Surrogate-model predictions for known or invented materials (not calculations):

[ML-DD-RSH-CAM] Ca₈FeSb₆Au in P6₃mc, antimony vacancy defect (remark: further charges may be stable): (+1/0) level relative to the valence band maximum = 0.9 eV
[ML-DD-RSH-CAM] InPdTiLi in F4̄3m, lithium vacancy defect (remark: further charges may be stable): (+1/0) level relative to the valence band maximum = 0.0 eV
[ML-r2SCAN with HSE06 band edges] CoGeTe in Pbca, fluorine substitutional on tellurium (remark: further charges may be stable): (+1/0) level relative to the valence band maximum = 0.4 eV
[ML-r2SCAN+rVV10 with HSE06 band edges] NaAlSe2 in I-42d, interstitial Al (remark: further charges may be stable): (+1/0) level relative to the valence band maximum = 2.9 eV
[ML-r2SCAN+rVV10 with HSE06 band edges] AuPClF₃ in Pnma, fluorine on the gold site (remark: further charges may be stable): (+1/0) level relative to the valence band maximum = 0.8 eV
[ML-HSE06 hybrid DFT] AuAgF₃ in P2₁/c, bromine substitutional on silver (remark: further charges may be stable): (+1/0) level relative to the valence band maximum = 0.9 eV
[ML-DD-RSH-CAM] Na₂RbBO₃ in Pmmn, rhodium substitutional on sodium (remark: further charges may be stable): (+1/0) level relative to the valence band maximum = 5.0 eV
[ML-r2SCAN with HSE06 band edges] AlN in P6₃mc, aluminum self-interstitial (remark: further charges may be stable): (+1/0) level relative to the valence band maximum = 5.0 eV